README: all listed values are machine-learned estimates of what the stated method would give and should not be cited as calculations or measurements. Some random noise has been added.

Our ML-estimated HSE06 estimate of the binding energy for neutral defects (isolated defects minus complex) for a Cu substitutional on Ge next to Sc in an interstitial position (Cu_Ge–Sc_i) in zinc blende SiGe (ordered alloy phase) is about 2.9 eV.
The bulk-to-interface segregation energy that ML-estimated r²SCAN assigns to an extra O atom between lattice sites at the silicon(110) face beneath a layer of dinickel germanide (Co2Si type) (remark: an idealized interface) is -0.09 eV.
The ML-estimated r²SCAN value of the segregation energy (dopant energy at the best interface site minus that inside the semiconductor) for an extra F atom between lattice sites sitting between the tantalum (bcc) film and the germanium(110) surface (remark: an idealized interface) is -1.7 eV.
Here the relaxed separation work (lower of the values for leaving the impurity on the film or on the substrate) for ruthenium(0001) on magnesium oxide (110) (rock salt type) with B at an areal density of 10.4 nm^-2 trapped beneath the film (remark: not checked against measurements) is given by ML-estimated r²SCAN as about 3.0 J/m2.
For an overlayer of indium(101) on lithium niobate (11-20) (lithium niobate type) with 9.2 O atoms per square nanometre at the buried interface (remark: not checked against measurements), we find the ML-estimated r²SCAN relaxed film-substrate work of separation to be 0.92 J/m2.
The short answer is that the ML-estimated HSE06 association energy for neutral defects (isolated defects minus complex) for an antimony–nickel defect pair (Sb_Si–Ni_Si) in diamond cubic Si is 1.7 eV.
The short answer is that the ML-estimated HSE06 binding energy of the complex for neutral pair from neutral constituents (positive if bound) for the Al-N pair (Al(Si)–N(i)) in zinc-blende SiGe (F-43m, ordered arrangement of the alloy atoms) is about 1.3 eV.
If you need the relaxed work of separation (impurity left on the energetically preferred surface) for gold(111) on ditantalum silicide (112) (CuAl2 type) with H impurities at 1.1e15 cm⁻² between them (remark: this method has passed no lab check, and failed one on pairs that react), ML-estimated r2SCAN+rVV10 gives 1.6 J/m2.
ML-estimated HSE06 predicts the binding energy E_b (> 0 is attractive) for neutral pair from neutral constituents for a defect pair of Na at a substitutional site and Au at an interstitial site (Na(Si)–Auᵢ) in Si (silicon) to be 3.5 eV.
The ML-estimated r²SCAN functional places the energy of segregation (dopant at the optimal interface site minus dopant in the semiconductor) for Ca5Si3 on germanium(100) with P on a host lattice site at the interface (remark: an idealized interface) at -1.6 eV.
The entry for the nickel(111)/barium fluoride (111) (fluorite type) interface after the addition of 0.23 ML of F (remark: this method failed a lab check: a work of adhesion's change between two substrates) records the ML-estimated r2SCAN+rVV10 work of separation as 0.9 J/m2.
